Neural-network predictions for possibly hypothetical materials

We ran ML-PBEsol on Al$_{3}$P (space group P6$_{3}$/mmc) and found that its electrical resistivity at 300 K is 8.5 micro-ohm cm.
When LaRh$_{6}$Si$_{4}$ (space group P-6m2) is calculated with ML-r²SCAN, the electrical resistivity at 300 K is 24.8 micro-ohm cm.
When La2YGe2 (space group C2/m) is calculated with ML-r²SCAN, the electrical resistivity at 300 K is 197 micro-ohm cm.
We ran ML-r²SCAN on FeGa2 (space group I41/amd) and found that its electrical resistivity at 300 K is 59 micro-ohm cm.
When Sc$_{10}$Al$_{6}$Tl$_{3}$Au$_{6}$ (space group P-62m) is calculated with ML-PBEsol + spin-orbit coupling, the electrical resistivity at 300 K is 72 micro-ohm cm.
When Sr2MgS4 (space group I4/mmm) is calculated with ML-r²SCAN, the electrical resistivity at 300 K is 43.9 micro-ohm cm.
We ran ML-r²SCAN on Sc2TiB5 (space group Cmcm) and found that its electrical resistivity at 300 K is 17.2 micro-ohm cm.
We ran ML-r²SCAN on MgSc5AlCu3PdRu (space group P63/mmc) and found that its electrical resistivity at 300 K is 64 micro-ohm cm.